Predictions of a model fitted to DFT (not simulated directly)

According to ML-HSE06, InFe2Br6Cl2 in P-3 has a predicted band-gap energy of 1.00 eV.
According to ML-HSE06, NaPt2Te3 in P-3m1 has a predicted band-gap energy of 0.73 eV.
At the ML-HSE06 level, Cd₉O₂F₁₄ in P-3 shows a predicted band-gap energy of 3.14 eV.
At the ML-HSE06 level, Ba2SrAl2N4 in Pbcm shows a predicted band-gap energy of 2.59 eV.
At the ML-HSE06 level, Cu2NbSe4 in P-42m shows a predicted band-gap energy of 0.00 eV.
According to ML-HSE06, KNa₂Lu₂InSe₆O₂₄ in Cm has a predicted band-gap energy of 5.22 eV.
According to ML-HSE06, La₂Cu₂SnGeH₂ in P-3m1 has a predicted band-gap energy of 0.00 eV.
According to ML-HSE06, Ra₃La₆Yb₃Ag₃S₁₉ in Ima2 has a predicted band-gap energy of 0.68 eV.
At the ML-HSE06 level, Cs2SbH in Cmcm shows a predicted band-gap energy of 1.43 eV.
At the ML-HSE06 level, Ni₂IBr₃ in P-3m1 shows a predicted band-gap energy of 2.82 eV.
According to ML-HSE06, Gd4SbPO10 in P2221 has a predicted band-gap energy of 4.38 eV.
According to ML-HSE06, KLi₆TaO₆ in P1 has a predicted band-gap energy of 6.18 eV.